# Predictions of a model fitted to DFT for possibly hypothetical materials (not first-principles results)

Calculations on Zr4Ta8Ti28Al21Rh3 (C2/m, monoclinic) with ML-r²SCAN yield a bulk modulus of 135 GPa.

Calculations on 1L-MoS2 on a platinum(110) electrode with ML-r2SCAN+rVV10 yield a unrelaxed work of separation of 1.75 J/m².

With ML-HSE06+SOC, we obtain for the CdS0.0625Se0.9375/aluminum antimonide interface (substrate: InAs(001)) (remark: this method failed a lab check) a hole barrier from the first layer into the second of -1.21 eV.

With ML-r²SCAN, we obtain for Y5Co7PC6 (P6_3mc, hexagonal) a bulk modulus of 164 GPa.

With ML-HSE06, we obtain for BaSe2Pd (P-42_1m, tetragonal) an estimated band gap of 1.22 eV.

Calculations on Mo3As2O12 (P63) with ML-HSE06 yield an estimated band gap of 3.87 eV.

Calculations on 1L-MoS2 on a platinum(100) electrode with ML-r2SCAN+rVV10 with HSE06 band edges (remark: this method failed a lab check) yield an electron barrier of 0.91 eV.

Calculations on BaGeSe3 (Cmce, orthorhombic) with ML-G0W0 with spin-orbit coupling yield an estimated band gap of 2.20 eV.